Machine-learning estimates for possibly hypothetical materials (not simulated directly).

Bi6ZnO7(PO4)2 [C2] / ML-r2SCAN / enthalpy of formation: -1.73 eV atom⁻¹
CdS<sub>1−x</sub>Te<sub>x</sub> (x = 0.9375)/MgSe<sub>1−x</sub>Te<sub>x</sub> (x = 0.6875) heterojunction grown on InAs(001) / ML-HSE06 with spin–orbit coupling (remark: this method failed a lab check) / E<sub>v</sub>(CdS<sub>0.0625</sub>Te<sub>0.9375</sub>) - E<sub>v</sub>(MgSe<sub>0.3125</sub>Te<sub>0.6875</sub>): 0.86 eV
TiNa<sub>2</sub>TeO<sub>6</sub> [R3, #146] / ML-r2SCAN / electronic contribution to the dielectric constant from r2SCAN: 3.53
Ga<sub>3</sub>Al<sub>6</sub>Y<sub>2</sub>LaO<sub>18</sub> [P-1, #2], at 300 kelvin / ML-r2SCAN / lattice thermal conductivity κ<sub>pure</sub> of isotopically pure material: 5.3 W/m·K